Surrogate-model predictions

At the ML-predicted r²SCAN+rVV10 level, a F-43m BN(110)/Fm-3m SrS(100) stack shows a work of separation of 0.51 J/m². At the ML-predicted r²SCAN+rVV10 level, a R-3m Ba3V2O8(0001)/P6_3/mmc AgCoO2(0001) stack shows a work of separation of 1.27 J/m². According to ML-predicted r²SCAN+rVV10, a Pm-3m HoTl(100)/Cmcm ZrSi2(001) stack has a work of separation of 2.82 J/m². At the ML-predicted r²SCAN+rVV10 level, P42/mnm IrO2(100) on I-42d CuInTe2(110) (remark: this method failed a lab check: work of separation) shows a work of separation of 1.49 J/m². At the ML-predicted r²SCAN+rVV10 level, a P4_2/mnm GeO2(100)/Pm-3m KMgF3(110) stack shows a work of separation of 0.34 J/m². According to ML-predicted r²SCAN+rVV10, an I-42d ZnSiAs2(110)/F-43m ErNiSb(110) stack has a work of separation of 1.54 J/m². At the ML-predicted r²SCAN+rVV10 level, a P4/mbm KAlF4(001)/Fm-3m BaO(100) stack shows a work of separation of 0.25 J/m². At the ML-predicted r²SCAN+rVV10 level, an I4/mmm WSi2(101)/I4/mcm CsN3(112) stack (remark: this method failed a lab check: work of separation) shows a work of separation of 0.77 J/m².